Properties predicted by machine learning for materials that may not exist

InAs–AlAs<sub>0.25</sub>Sb<sub>0.75</sub> heterointerface on In<sub>0.535</sub>Al<sub>0.465</sub>As(110); ML-HSE06 + SOC (remark: this method failed a lab check); band offset VBM(InAs) − VBM(AlAs<sub>0.25</sub>Sb<sub>0.75</sub>): -0.08 eV
In<sub>0.125</sub>Ga<sub>0.875</sub>As–Al<sub>0.25</sub>Ga<sub>0.75</sub>As heterointerface on InP(001); ML-HSE06 + SOC (remark: this method failed a lab check); band offset VBM(In<sub>0.125</sub>Ga<sub>0.875</sub>As) − VBM(Al<sub>0.25</sub>Ga<sub>0.75</sub>As): 0.10 eV
GaAs–GaP<sub>0.25</sub>Sb<sub>0.75</sub> heterointerface on In<sub>0.25</sub>Al<sub>0.75</sub>As(001); ML-HSE06 + SOC (remark: this method failed a lab check); band offset VBM(GaAs) − VBM(GaP<sub>0.25</sub>Sb<sub>0.75</sub>): -0.60 eV
InAs<sub>0.9375</sub>Sb<sub>0.0625</sub>–In<sub>0.125</sub>Ga<sub>0.875</sub>Sb heterointerface on InAs(001); ML-HSE06 + SOC (remark: this method failed a lab check); band offset VBM(InAs<sub>0.9375</sub>Sb<sub>0.0625</sub>) − VBM(In<sub>0.125</sub>Ga<sub>0.875</sub>Sb): -0.57 eV
In<sub>0.5</sub>Al<sub>0.5</sub>As<sub>0.4375</sub>Sb<sub>0.5625</sub>–Al<sub>0.375</sub>Ga<sub>0.625</sub>As<sub>0.5625</sub>Sb<sub>0.4375</sub> heterointerface on InP(001); ML-HSE06 + SOC (remark: this method failed a lab check); band offset VBM(In<sub>0.5</sub>Al<sub>0.5</sub>As<sub>0.4375</sub>Sb<sub>0.5625</sub>) − VBM(Al<sub>0.375</sub>Ga<sub>0.625</sub>As<sub>0.5625</sub>Sb<sub>0.4375</sub>): 0.21 eV
Al<sub>0.125</sub>Ga<sub>0.875</sub>As–In<sub>0.125</sub>Al<sub>0.875</sub>As<sub>0.4375</sub>Sb<sub>0.5625</sub> heterointerface on GaAs(001); ML-HSE06 + SOC (remark: this method failed a lab check); band offset VBM(Al<sub>0.125</sub>Ga<sub>0.875</sub>As) − VBM(In<sub>0.125</sub>Al<sub>0.875</sub>As<sub>0.4375</sub>Sb<sub>0.5625</sub>): -0.48 eV
In<sub>0.125</sub>Al<sub>0.8125</sub>Ga<sub>0.0625</sub>As<sub>0.875</sub>Sb<sub>0.125</sub>–In<sub>0.5</sub>Al<sub>0.5</sub>As<sub>0.3125</sub>P<sub>0.6875</sub> heterointerface on GaSb(001); ML-HSE06 + SOC (remark: this method failed a lab check); band offset VBM(In<sub>0.125</sub>Al<sub>0.8125</sub>Ga<sub>0.0625</sub>As<sub>0.875</sub>Sb<sub>0.125</sub>) − VBM(In<sub>0.5</sub>Al<sub>0.5</sub>As<sub>0.3125</sub>P<sub>0.6875</sub>): 0.20 eV
Al0.75Ga0.25As/Al0.25Ga0.75As on Si0.25Ge0.75(001); ML-HSE06 + SOC (remark: this method failed a lab check); band offset VBM(Al<sub>0.75</sub>Ga<sub>0.25</sub>As) − VBM(Al<sub>0.25</sub>Ga<sub>0.75</sub>As): -0.29 eV
Si0.46875Ge0.46875Sn0.0625/Si on Si0.5Ge0.5(001); ML-HSE06 + SOC (remark: this method failed a lab check); band offset VBM(Si<sub>0.46875</sub>Ge<sub>0.46875</sub>Sn<sub>0.0625</sub>) − VBM(Si): 0.45 eV
Si<sub>0.03125</sub>Ge<sub>0.96875</sub>–Si<sub>0.875</sub>Sn<sub>0.125</sub> heterointerface on Si<sub>0.4375</sub>Ge<sub>0.5625</sub>(110); ML-HSE06 + SOC (remark: this method failed a lab check); band offset VBM(Si<sub>0.03125</sub>Ge<sub>0.96875</sub>) − VBM(Si<sub>0.875</sub>Sn<sub>0.125</sub>): 0.50 eV
Si0.46875Ge0.53125/CdS on Mg0.625Cd0.375Se(001); ML-HSE06 + SOC (remark: this method failed a lab check); band offset VBM(Si<sub>0.46875</sub>Ge<sub>0.53125</sub>) − VBM(CdS): 1.64 eV
In<sub>0.25</sub>Al<sub>0.75</sub>N–In<sub>0.0625</sub>Al<sub>0.3125</sub>Ga<sub>0.625</sub>N heterointerface on AlN(0001); ML-HSE06 + SOC (remark: this method failed a lab check); band offset VBM(In<sub>0.25</sub>Al<sub>0.75</sub>N) − VBM(In<sub>0.0625</sub>Al<sub>0.3125</sub>Ga<sub>0.625</sub>N): -0.03 eV
In<sub>0.1875</sub>Al<sub>0.8125</sub>As–CdSe heterointerface on ZnTe(001); ML-HSE06 + SOC (remark: this method failed a lab check); band offset VBM(In<sub>0.1875</sub>Al<sub>0.8125</sub>As) − VBM(CdSe): 0.66 eV
In<sub>0.3125</sub>Ga<sub>0.6875</sub>As<sub>0.8125</sub>Sb<sub>0.1875</sub>–Al<sub>0.5</sub>Ga<sub>0.5</sub>As<sub>0.4375</sub>Sb<sub>0.5625</sub> heterointerface on InP(001); ML-HSE06 + SOC (remark: this method failed a lab check); band offset VBM(In<sub>0.3125</sub>Ga<sub>0.6875</sub>As<sub>0.8125</sub>Sb<sub>0.1875</sub>) − VBM(Al<sub>0.5</sub>Ga<sub>0.5</sub>As<sub>0.4375</sub>Sb<sub>0.5625</sub>): -0.02 eV
In<sub>0.125</sub>Ga<sub>0.875</sub>As–In<sub>0.1875</sub>Ga<sub>0.8125</sub>As heterointerface on GaAs(001); ML-HSE06 + SOC (remark: this method failed a lab check); band offset VBM(In<sub>0.125</sub>Ga<sub>0.875</sub>As) − VBM(In<sub>0.1875</sub>Ga<sub>0.8125</sub>As): -0.02 eV
InAs<sub>0.4375</sub>P<sub>0.5625</sub>–Si<sub>0.25</sub>Ge<sub>0.75</sub> heterointerface on AlAs<sub>0.8125</sub>Sb<sub>0.1875</sub>(110); ML-HSE06 + SOC (remark: this method failed a lab check); band offset VBM(InAs<sub>0.4375</sub>P<sub>0.5625</sub>) − VBM(Si<sub>0.25</sub>Ge<sub>0.75</sub>): -0.46 eV
Si<sub>0.71875</sub>Ge<sub>0.28125</sub>–Si<sub>0.5</sub>Ge<sub>0.5</sub> heterointerface on Si<sub>0.75</sub>Ge<sub>0.25</sub>(001); ML-HSE06 + SOC (remark: this method failed a lab check); band offset VBM(Si<sub>0.71875</sub>Ge<sub>0.28125</sub>) − VBM(Si<sub>0.5</sub>Ge<sub>0.5</sub>): -0.22 eV
GaAs0.5Sb0.5/Al0.25Ga0.75As0.625Sb0.375 on GaSb(110); ML-HSE06 + SOC (remark: this method failed a lab check); band offset VBM(GaAs<sub>0.5</sub>Sb<sub>0.5</sub>) − VBM(Al<sub>0.25</sub>Ga<sub>0.75</sub>As<sub>0.625</sub>Sb<sub>0.375</sub>): 0.12 eV
InP/Hg0.625Cd0.375S0.25Se0.75 on InP(110); ML-HSE06 + SOC (remark: this method failed a lab check); band offset VBM(InP) − VBM(Hg<sub>0.625</sub>Cd<sub>0.375</sub>S<sub>0.25</sub>Se<sub>0.75</sub>): -0.18 eV
In<sub>0.375</sub>Al<sub>0.625</sub>As<sub>0.1875</sub>Sb<sub>0.8125</sub>–In<sub>0.75</sub>Ga<sub>0.25</sub>Sb heterointerface on InAs(001); ML-HSE06 + SOC (remark: this method failed a lab check); band offset VBM(In<sub>0.375</sub>Al<sub>0.625</sub>As<sub>0.1875</sub>Sb<sub>0.8125</sub>) − VBM(In<sub>0.75</sub>Ga<sub>0.25</sub>Sb): -0.51 eV
In<sub>0.4375</sub>Al<sub>0.5625</sub>As<sub>0.8125</sub>P<sub>0.1875</sub>–In<sub>0.6875</sub>Al<sub>0.3125</sub>As heterointerface on GaAs(001); ML-HSE06 + SOC (remark: this method failed a lab check); band offset VBM(In<sub>0.4375</sub>Al<sub>0.5625</sub>As<sub>0.8125</sub>P<sub>0.1875</sub>) − VBM(In<sub>0.6875</sub>Al<sub>0.3125</sub>As): -0.33 eV
In<sub>0.625</sub>Ga<sub>0.375</sub>As–GaP<sub>0.25</sub>Sb<sub>0.75</sub> heterointerface on GaAs<sub>0.625</sub>Sb<sub>0.375</sub>(110); ML-HSE06 + SOC (remark: this method failed a lab check); band offset VBM(In<sub>0.625</sub>Ga<sub>0.375</sub>As) − VBM(GaP<sub>0.25</sub>Sb<sub>0.75</sub>): -0.50 eV
In<sub>0.3125</sub>Al<sub>0.6875</sub>As<sub>0.875</sub>Sb<sub>0.125</sub>–In<sub>0.8125</sub>Ga<sub>0.1875</sub>P heterointerface on Zn<sub>0.125</sub>Cd<sub>0.875</sub>Se(001); ML-HSE06 + SOC (remark: this method failed a lab check); band offset VBM(In<sub>0.3125</sub>Al<sub>0.6875</sub>As<sub>0.875</sub>Sb<sub>0.125</sub>) − VBM(In<sub>0.8125</sub>Ga<sub>0.1875</sub>P): 0.19 eV
In<sub>0.125</sub>Al<sub>0.875</sub>As<sub>0.4375</sub>Sb<sub>0.5625</sub>–Al<sub>0.5</sub>Ga<sub>0.5</sub>As<sub>0.4375</sub>Sb<sub>0.5625</sub> heterointerface on InP(001); ML-HSE06 + SOC (remark: this method failed a lab check); band offset VBM(In<sub>0.125</sub>Al<sub>0.875</sub>As<sub>0.4375</sub>Sb<sub>0.5625</sub>) − VBM(Al<sub>0.5</sub>Ga<sub>0.5</sub>As<sub>0.4375</sub>Sb<sub>0.5625</sub>): -0.12 eV